# Surrogate-model predictions

formula; method; remark; result
Fe4N(110) (Pm-3m)/Ag2GeS3(100) (Cmc21) interface; ML-r²SCAN+rVV10; this method failed a lab check; ideal work of separation 2.3 J m-2
Cl dissolved in Ta at 450 K; ML-r2SCAN meta-GGA; -; free energy change per solute atom on segregation from the bulk to grain boundaries -1.9 eV